Estimates, from a fitted model

For each compound: ML-estimated enthalpy of formation ΔH_f [eV/atom]; ML-estimated linear thermal expansion coefficient [10⁻⁶ K⁻¹]
H20MgTe3 = 0.13, 29.7
Ge2O9SiTb2 = -3.01, 5.3
CuF5Sb = -2.06, 22.0
HfAl0.5Zn2.5 = -0.35, 14.0
O11Pr2Si2Zr2 = -3.62, 6.4
MgH4(ClS)2 = -0.83, 26.9
V6S0.108N5.292 = -1.14, 8.9
Gd5In3 = -0.55, 14.0
Lu2O7Sc2 = -3.81, 8.7
Sm0.99Pr0.01CoO2.982 = -2.61, 9.9
NiSiTi2 = -0.68, 9.9
HfAl1.3Fe1.7 = -0.40, 10.3
Ag7SbSe6 = -0.17, 19.3
ClInO = -1.70, 15.7
Li5Te2 = -1.12, 30.5
As6Dy4O27Zr6 = -2.96, 7.7